# Surrogate-model predictions for known or invented materials

When the tetragonal SrZnF₄ (001)/monoclinic BiSe₂ (101̄) interface, lattice match 2 is calculated with ML-r2SCAN+rVV10 with HSE06 band edges, the valence band offset ΔEv (positive if lower in BiSe₂) is -4.64 eV.